Calculated results with some random noise added

Crystal	Symmetry	Case	Theory	Remark	Result
ZrSiO4	I41/amd	diffusing Ge interstitials in charge state 0, zircon-type	approximate HSE06	-	energy barrier for diffusion (excluding formation) (along [0 0 1]) 0.77 eV
fcc Al	-	vacancy-assisted diffusion of substitutional vanadium on aluminum sites	approximate r2SCAN	-	migration barrier in all three dimensions 1.74 eV
zinc-blende CdTe	-	S_i carrying total charge 0	approximate HSE06	The final single points moved r2SCAN's barrier by +0.14 eV, so it depends on the k-points, or on which electronic state a run finds	migration energy (in all three dimensions) 0.67 eV
zinc-blende AlAs	-	interstitial Fe with charge +1, unpaired electrons: 3	approximate HSE06	-	migration barrier (in all three dimensions) 0.27 eV
polar orthorhombic HfO2	-	Be_i(+2)	approximate r2SCAN	-	migration barrier (along [0 0 1]) 0.91 eV
4H-carborundum	-	interstitial vanadium diffusion, charge state 0, unpaired electrons: 1	approximate r²SCAN	The lowest form's or the saddle's largest moves, in the smaller cell and then in HSE06, add up to over 0.8 Å, so HSE06's value is less sure	migration energy for two-dimensional diffusion in the (0 0 1) plane 3.07 eV
LiTaO3	R3c	diffusing C interstitials with charge -2, rhombohedral	approximate r2SCAN	The lowest form's or the saddle's largest moves, in the smaller cell and then in HSE06, add up to over 0.8 Å, so HSE06's value is less sure	kinetic barrier to long-range diffusion (in all three dimensions) 1.4 eV
BN	-	F_N–V_N pair with charge +3, hexagonal	approximate HSE06	r2SCAN's barrier changed by -0.39 eV from the smaller supercell to the larger, so it may not be converged in the cell's size; The guest and the vacancy have formal charges of one sign, so they may repel, and be kept together only by the definition; At the highest saddle the closed shell isn't the lowest electronic state	kinetic barrier to long-range diffusion (in all three dimensions) 4.48 eV
Si	Fd-3m	Au interstitial in the +1 charge state, diamond-cubic	approximate r2SCAN	-	migration energy (in all three dimensions) 0.49 eV
Sc2O3	-	interstitial W atom in charge state +2, bixbyite, unpaired electrons: 2	approximate r2SCAN	-	hopping barrier for long-range diffusion (in all three dimensions) 2.18 eV
ZnTe	-	Cu interstitial with charge +1, zinc-blende	approximate r2SCAN	-	kinetic barrier to long-range diffusion (in all three dimensions) 0.32 eV
SrTiO3	-	interstitial Be atoms in the +2 charge state, tetragonal	approximate r2SCAN	-	hopping barrier for long-range diffusion (in all three dimensions) 1.28 eV
Si3N4	P63/m	He migration by the interstitial mechanism, β-phase, charge 0	approximate HSE06	-	activation energy for migration (along [0 0 1]) 0.13 eV